Properties predicted by machine learning for known or invented materials:

At the ML-r2SCAN+U level, rhombohedral Y2BiVO6 in R3 (absolute temperature 300 K) shows a monoisotopic lattice thermal conductivity of 3.4 W/(m K).
According to ML-BEEF-vdW, on RPBE's structures, the (011) surface of MnNiGe in Cmm2 has a BEEF-vdW hydrogen adsorption energy E_ads of -0.44 eV.
At the ML-HSE level, a (010) slab of monoclinic Sr2CdWO6 (from the bulk band edges) shows an E_vac − E_VBM of 7.28 eV.
According to ML-r²SCAN, glassy Mg0.43Si0.38Sr0.19O1.38 (remark: a learned potential made the glass) has an estimated gap with tail states of 4.19 eV.
At the ML-r2SCAN with HSE06 band edges level, Se on Si's site in CuSiSeTe in Cc (remark: further charges may be stable) shows a (0/-) acceptor level above the valence band of 0.71 eV.
According to ML-r2SCAN+rVV10, NaAlTeS in C2/c has a hole mass of 0.94 m_e.
At the ML-r2SCAN+rVV10 level, a tetragonal Ta2Si (101)/cubic AcH2 (111) stack (remark: this method failed a lab check) shows a work of separation of 2.15 J/m2.
At the ML-r2SCAN+rVV10 level, glassy La0.66Te0.34O1.67 (remark: a learned potential made the glass) shows a modulus of elasticity in tension of 58 GPa.
According to ML-r²SCAN, a neutral Ga vacancy in Ga14AlTiO24 in P1 (Ga-rich) has an energy of formation of 0.78 eV.
At the ML model of the study of adsorption in HSE06+D4 (starting from r2SCAN's structures) level, a (100) slab of tetragonal MgCu4Sb2 in P4_2/mnm shows an adsorption energy of fluorine from HSE06 with the D4 dispersion correction of -1.53 eV.
At the ML-r²SCAN level, a (113) slab of tetragonal HfV3Zn2Fe3NiPd12 in P4/nmm shows a workfunction of 4.61 eV.
At the ML-r²SCAN level, amorphous Al2O3 with a crystalline CrNb metal gate (remark: a learned potential made the glass; this method failed a lab check) shows an effective metal work function of 3.89 eV.
At the ML-r2SCAN+U and PBEsol+U level, BaYb2CoO5 in Pnma shows an ε∞ of 5.43.
At the ML-r²SCAN level, CaZn2Sb2 in I4/mmm shows a formation energy from the elements of -0.40 eV atom⁻¹.
At the ML-r²SCAN level, monoclinic MgGa11Ta3O24 in Cm shows a bulk modulus B0 of 168 GPa.
According to ML-r2SCAN+D3, glassy Sb0.11Te0.82S0.07 (remark: a learned potential made the glass) has an estimated electronic gap not counting tail states of 0.85 eV.